compound; functional; remark; work of separation W_sep [J m-2]
trigonal Ge₂Sb₂Te₅(0001) deposited on h-YInO₃(101̄0); ML-r2SCAN+rVV10; this method failed a lab check; 0.45
P-3m1 Pr2O3(0001) on Cmcm Pd3S(110); ML-r2SCAN+rVV10; this method failed a lab check; 1.24
fcc Ag(100) deposited on hexagonal LaZn₅(101̄0), coincidence cell 3; ML-r2SCAN+rVV10; this method failed a lab check; 2.19
Fm-3m BaO(100) on R-3m CdCN2(01-12); ML-r2SCAN+rVV10; this method failed a lab check; 0.60
γ-Sr₂GeSe₄(010) deposited on rhombohedral KYS₂(101̄4), coincidence cell 2; ML-r2SCAN+rVV10; this method failed a lab check; 0.53
P63/mmc TaS2(0001) on Pmc21 AlInN2(100) [wurtzite (11-20)]; ML-r2SCAN+rVV10; this method failed a lab check; 0.68
tetragonal NbTe₄(110) deposited on rhombohedral Y₆WO₁₂(101̄1); ML-r2SCAN+rVV10; this method failed a lab check; 0.60
Im-3m Ta(110) on I41/a CaMoO4(001), fit 2; ML-r2SCAN+rVV10; this method failed a lab check; 2.42
orthorhombic MgTi₂O₅(110) deposited on tetragonal SrMoO₄(001); ML-r2SCAN+rVV10; this method failed a lab check; 0.96
tetragonal TiAl₃(001) deposited on hexagonal AuSn(101̄1); ML-r2SCAN+rVV10; this method failed a lab check; 2.78
P42/mnm RuO2(110) on I-42d AgGaS2(101); ML-r2SCAN+rVV10; this method failed a lab check; 1.01
hexagonal InN(0001)A deposited on cubic Ge(110); ML-r2SCAN+rVV10; this method failed a lab check; 2.22
tetragonal ZnGa₂S₄(100) deposited on orthorhombic AlGaN₂(010) [wurtzite (10-10)], coincidence cell 3; ML-r2SCAN+rVV10; this method failed a lab check; 0.75
hexagonal Y₅Ge₃(101̄0) deposited on α-BaCu₂S₂(001); ML-r2SCAN+rVV10; this method failed a lab check; 2.82
Cmcm ZrGe2(010) on Fd-3m ZnAl2S4(100); ML-r2SCAN+rVV10; this method failed a lab check; 1.62
hexagonal InN(112̄0) deposited on monoclinic Ba₃As₁₄(011); ML-r2SCAN+rVV10; this method failed a lab check; 0.81